Estimated by a model fitted to DFT

surrogate HSE gives Cd on Zr's site next to Cl on O's site in monoclinic ZrO2 (space group P21/c) an association energy (positive if bound) for (Cd_{Zr}-Cl_{O})[+4] formed from Cd_{Zr}[+1] + Cl_{O}[+3] of 1.27 eV.
ML-estimated HSE gives C on O's site next to a vacancy of Ga in β-Ga2O3 (space group C2/m) an association energy (positive if bound) for (C_{O}-V_{Ga})[−1] formed from C_{O}[+2] + V_{Ga}[−3] of 3.88 eV.
ML-HSE predicts that the lithium–chlorine complex (Li_{i}–Cl_{i}) in diamond cubic silicon has an association energy (positive if bound) for (Cl_{i}-Li_{i})[+2] formed from Cl_{i}[+1] + Li_{i}[+1] of -0.04 eV.
estimated HSE predicts that the vacancy–tungsten complex (V_{In}–W_{In}) in ZB indium(III) phosphide has an association energy (positive if bound) for (W_{In}-V_{In})[−1] formed from W_{In}[+1] + V_{In}[−2] of 1.55 eV.